ML estimates for known or invented materials (not calculations)

| formula | space group | method | highest infrared-active longitudinal optical mode frequency [1/cm] |
|---|---|---|---|
| triclinic AlBeGaSe₃Te | P1 | ML-r2SCAN and r2SCAN+rVV10 | 494 |
| monoclinic F₃PS₂ | C2/c | ML-r2SCAN+rVV10 and r2SCAN | 963 |
| trigonal GeIrO₆Sr | P312 | ML-r2SCAN and HSE06 | 711 |
| Ba2ReTiO6 | Fm-3m | ML-r²SCAN | 690 |